Estimates for ideal, clean interfaces

crystal & theory & remark & W_sep [J/m^2] \\
\hline
P-3m1 PtSe2(0001) on Pm-3n Nb3Te(111) & surrogate r2SCAN+rVV10 & - & 2.28 \\
cubic NbRuSb(110) deposited on tetragonal BaZrN₂(001) & surrogate r2SCAN+rVV10 & - & 1.3 \\
tetragonal TaAs(001) deposited on monoclinic Ag₂SiS₃(001) & surrogate r2SCAN+rVV10 & this method failed a lab check: work of separation & 2.15 \\
Fd-3m C(111) on Fm-3m SrS(100) & surrogate r2SCAN+rVV10 & - & 0.97 \\
hexagonal Ta₅N₆(0001) deposited on rhombohedral NiTiO₃(0001) & surrogate r2SCAN+rVV10 & this method failed a lab check: work of separation & 4.49 \\
P6/mmm TiB2(10-11) on Fddd TiSi2(010) & surrogate r2SCAN+rVV10 & - & 3.02 \\
B20 PdGa(100) deposited on monoclinic HfZrO₄(001) [ferroelectric hafnia (100)] & surrogate r2SCAN+rVV10 & this method failed a lab check: work of separation & 1.14 \\
D022 NbGa₃(112) deposited on hexagonal TiSe(10-10) & surrogate r2SCAN+rVV10 & - & 1.51 \\